Estimates, from a fitted model

Columns: ML-estimated thermal conductivity [W/m·K]; ML-estimated temperature of fusion [K]; ML-estimated Debye temperature θ_D [K]; ML-estimated volume per atom [Å³/atom]
MoPdTm 23.0 1699 242 18.54
Fe$_{0.1}$Te$_{0.9}$ 0.95 701 157 30.8
NbO$_{5}$ 2.88 634 286 14.83
Co$_{1.45}$GeTe$_{2}$Fe$_{1.45}$ 3.62 1142 237 17.76
CuS$_{2}$Se 2.36 619 258 20.6
Nd$_{2}$Tc$_{2}$Ge$_{6}$Bi$_{8}$O$_{31}$ 1.24 1335 317 14.26
NiTmP 14.3 1857 343 16.25
SmCo2As2 (I4/mmm, No. 139) 13.1 1682 323 16.18
Mo$_{3}$O$_{8}$Pb$_{2}$ 3.00 1425 302 13.68
Cu$_{0.99}$Cs$_{0.01}$InTe$_{2}$ 4.39 1058 192 29.6
DySi6S8 1.80 1250 321 21.8
NaCsSi$_{2}$Te$_{5}$ 0.61 782 124 36.0
Eu0.9Ba0.1O 1.87 2205 333 17.50
BiAgRb$_{2}$Br$_{6}$ 0.366 782 139 35.2
ErLa$_{3}$Ca$_{4}$O$_{10}$ 1.41 2178 424 15.32
Cr$_{3}$VNa$_{3}$H$_{4}$O$_{15}$ 1.79 750 355 12.33